Surrogate-model predictions

With ML-predicted r2SCAN+rVV10, we obtain for Ru (10-11)/SiO2 (100) [P4_12_12] (remark: this method failed a lab check: work of separation) a work of separation of 2.43 J m⁻².
With ML-predicted r2SCAN+rVV10, we obtain for hexagonal YSi2 (11-20)/BaNbO3 (100) a work of separation of 1.52 J m⁻².
With ML-predicted r2SCAN+rVV10, we obtain for HfB2 (11-20)/SnWO4 (010) (remark: this method failed a lab check: work of separation) a work of separation of 1.67 J m⁻².
Calculations on Ti2AlC (0001)/Pt2Si (100) with ML-predicted r2SCAN+rVV10 yield a work of separation of 4.68 J m⁻².
Calculations on C2/m NbSb2(20-1) on P42/mnm MoO2(100) with ML-predicted r2SCAN+rVV10 yield a work of separation of 0.68 J m⁻².
Calculations on Ir3Si (101)/ZnO (10-10) with ML-predicted r2SCAN+rVV10 (remark: this method failed a lab check: work of separation) yield a work of separation of 1.97 J m⁻².
With ML-predicted r2SCAN+rVV10, we obtain for Ta2N (0001)/TiGa3 (001) a work of separation of 4.65 J m⁻².
Calculations on Cmcm BaZnOS(001) on P-3m1 SnSe2(0001) with ML-predicted r2SCAN+rVV10 yield a work of separation of 0.35 J m⁻².
Calculations on CsHgF3 (110)/Rb2Se (110) with ML-predicted r2SCAN+rVV10 yield a work of separation of 0.82 J m⁻².
With ML-predicted r2SCAN+rVV10, we obtain for ZnSnAs2 (100)/BaSnO3 (100) a work of separation of 1.27 J m⁻².
With ML-predicted r2SCAN+rVV10, we obtain for Zr3O (11-23)/CuAu (101) a work of separation of 3.41 J m⁻².
Calculations on Er (0001)/SiC (110) [F-43m] with ML-predicted r2SCAN+rVV10 (remark: this method failed a lab check: work of separation) yield a work of separation of 3.75 J m⁻².
Calculations on MoSi2 (001)/MgTe (10-10) with ML-predicted r2SCAN+rVV10 (remark: this method failed a lab check: work of separation) yield a work of separation of 0.79 J m⁻².
With ML-predicted r2SCAN+rVV10, we obtain for cubic ZnS (100)/PrSF (001) a work of separation of 0.95 J m⁻².
Calculations on I41/amd YSi2(001) on Fd-3m LaRh2(110) with ML-predicted r2SCAN+rVV10 yield a work of separation of 3.7 J m⁻².
With ML-predicted r2SCAN+rVV10, we obtain for trigonal SiO2 (10-11)/CsAu (110) a work of separation of 0.76 J m⁻².
Calculations on Mo (110)/PdAs2 (110) with ML-predicted r2SCAN+rVV10 yield a work of separation of 3.44 J m⁻².
Calculations on YGe3 (001)/hexagonal NbN (10-10) with ML-predicted r2SCAN+rVV10 yield a work of separation of 1.56 J m⁻².
Calculations on Ca2Ge (001)/ferroelectric orthorhombic HfO2 (100) with ML-predicted r2SCAN+rVV10 yield a work of separation of 1.23 J m⁻².
Calculations on K2PtCl6 (111)/CaMg2N2 (0001) with ML-predicted r2SCAN+rVV10 yield a work of separation of 0.7 J m⁻².
With ML-predicted r2SCAN+rVV10, we obtain for HfB2 (11-20)/Sr4P2O (001) (remark: this method failed a lab check: work of separation) a work of separation of 1.6 J m⁻².
With ML-predicted r2SCAN+rVV10, we obtain for SrZn2P2 (0001)/KI (100) a work of separation of 0.36 J m⁻².
Calculations on TiTc (110)/ferroelectric orthorhombic HfO2 (110) with ML-predicted r2SCAN+rVV10 (remark: this method failed a lab check: work of separation) yield a work of separation of 2.34 J m⁻².
With ML-predicted r2SCAN+rVV10, we obtain for Mo (110)/β-Co (111) a work of separation of 5.16 J m⁻².